Predictions of a model fitted to DFT:

| Crystal | Method | Electron barrier [eV] |
|---|---|---|
| lead(111) deposited on tantalum pentoxide (110) | ML-r²SCAN+rVV10 with HSE06 band edges | 1.78 |
| Y(0001) on LaAlO3(10−14) (rhombohedral perovskite structure) | ML-r²SCAN+rVV10 with HSE06 band edges | 0.80 |
| calcium(001) deposited on barium oxide (001) | ML-r²SCAN+rVV10 with HSE06 band edges | -0.07 |
| CuAu(101) on CaO(001) (rock salt structure) | ML-r²SCAN+rVV10 with HSE06 band edges | 3.16 |
| gold(001) deposited on aluminum fluoride (112̄0) | ML-r²SCAN+rVV10 with HSE06 band edges | 1.99 |
| copper(111) deposited on α-cristobalite-structured silica(001) | ML-r²SCAN+rVV10 with HSE06 band edges | 3.45 |
| Os(0001) on MgAl2O4(001) (spinel structure) | ML-r²SCAN+rVV10 with HSE06 band edges | 3.67 |
| Sc(0001) on Na2O(110) (antifluorite structure) | ML-r²SCAN+rVV10 with HSE06 band edges | -0.08 |
| potassium(110) deposited on Zr-terminated calcium zirconate (010) | ML-r²SCAN+rVV10 with HSE06 band edges | 0.71 |
| Pt₃Sn(111) deposited on yttrium disilicate (110) | ML-r²SCAN+rVV10 with HSE06 band edges | 3.16 |
| sodium(110) deposited on magnesium fluoride (101) | ML-r²SCAN+rVV10 with HSE06 band edges | 1.58 |
| iron(110) deposited on barium oxide (001) | ML-r²SCAN+rVV10 with HSE06 band edges | 0.68 |